Output of a DFT surrogate:

[ML-r²SCAN] Ra₃SiTe₃Pb₆O₂₃ in P1: mean κ_lat at 300 K with no phonon–isotope scattering (r2SCAN phonon BTE) = 1.00 W m-1 K-1
[ML-r²SCAN] Cs2NaEuF6 in Fm-3m, at 300 K: phonon thermal conductivity of the isotopically pure crystal = 1.38 W m-1 K-1
[ML-r²SCAN+rVV10] C12H15N3O in P-1, at 300 K: phonon thermal conductivity of the isotopically pure crystal = 1.85 W m-1 K-1
[ML-r²SCAN+U] Li₇OsO₆ in R3, at T = 300 K: phonon thermal conductivity of the isotopically pure crystal = 4.4 W m-1 K-1
[ML-r²SCAN] PuNb2O8 in C2/m, temperature: 300: mean κ_lat at 300 K with no phonon–isotope scattering (r2SCAN phonon BTE) = 4.4 W m-1 K-1
[ML-r²SCAN] Cs₄CdSbAs in P-1, at T = 300 K: phonon thermal conductivity of the isotopically pure crystal = 0.308 W m-1 K-1
[ML-r²SCAN+U] NiVF4 in Cmmm, at 300 K: phonon thermal conductivity of the isotopically pure crystal = 15.3 W m-1 K-1
[ML-r²SCAN+rVV10] Bi₂MnSnS₆ in C2/m, temperature: 300: mean κ_lat at 300 K with no phonon–isotope scattering (r2SCAN phonon BTE) = 1.47 W m-1 K-1
[ML-r²SCAN+rVV10] SrSn₂O₃ in P2₁/c, temperature: 300: mean κ_lat at 300 K with no phonon–isotope scattering (r2SCAN phonon BTE) = 3.4 W m-1 K-1
[ML-r²SCAN+rVV10] BiKO₂ in P2₁/m, at T = 300 K: phonon thermal conductivity of the isotopically pure crystal = 2.81 W m-1 K-1
[ML-r²SCAN] CaPb₃O₄ in P-62c: mean κ_lat at 300 K with no phonon–isotope scattering (r2SCAN phonon BTE) = 2.21 W m-1 K-1
[ML-r²SCAN] ZnIn₂SiAs₄ in C2/m: mean κ_lat at 300 K with no phonon–isotope scattering (r2SCAN phonon BTE) = 9.6 W m-1 K-1
[ML-r²SCAN] GaFePdF₈ in Pmc2₁, at T = 300 K: phonon thermal conductivity of the isotopically pure crystal = 3.5 W m-1 K-1
[ML-r²SCAN+rVV10] ordered SrTe₀.₇₅S₀.₂₅ in Pmmm, at T = 300 K: phonon thermal conductivity of the isotopically pure crystal = 4.7 W m-1 K-1
[ML-r²SCAN] CuNb₂O₆ in Pbcn, at T = 300 K: phonon thermal conductivity of the isotopically pure crystal = 4.8 W m-1 K-1
[ML-r²SCAN+rVV10] Na3Ho2Br9 in R-3c, at 300 K: phonon thermal conductivity of the isotopically pure crystal = 0.42 W m-1 K-1
[ML-r²SCAN+rVV10] Na₃ScBi₂ in P4₂/nmc: mean κ_lat at 300 K with no phonon–isotope scattering (r2SCAN phonon BTE) = 1.09 W m-1 K-1
[ML-r²SCAN+rVV10] Mg8TiSe3S7 in I41/a, temperature: 300: mean κ_lat at 300 K with no phonon–isotope scattering (r2SCAN phonon BTE) = 3.3 W m-1 K-1
[ML-r²SCAN+rVV10] Cd₃(BO₃)P in P6₃/mmc: mean κ_lat at 300 K with no phonon–isotope scattering (r2SCAN phonon BTE) = 2.87 W m-1 K-1
[ML-r²SCAN] Tb₂CrB₄O₁₂ in C2/c, at T = 300 K: phonon thermal conductivity of the isotopically pure crystal = 3.3 W m-1 K-1
[ML-r²SCAN+rVV10] In₂AsSe₂ in C2/m, at T = 300 K: phonon thermal conductivity of the isotopically pure crystal = 2.81 W m-1 K-1
[ML-r²SCAN+rVV10] Sc₃AgGeSe₆ in C2/m, at T = 300 K: phonon thermal conductivity of the isotopically pure crystal = 0.86 W m-1 K-1
[ML-r²SCAN+rVV10] Mg3Al8ZnS16 in P-1, temperature: 300: mean κ_lat at 300 K with no phonon–isotope scattering (r2SCAN phonon BTE) = 6.3 W m-1 K-1
[ML-r²SCAN+rVV10] AgCa₂InTe₄ in I-42m, at T = 300 K: phonon thermal conductivity of the isotopically pure crystal = 0.72 W m-1 K-1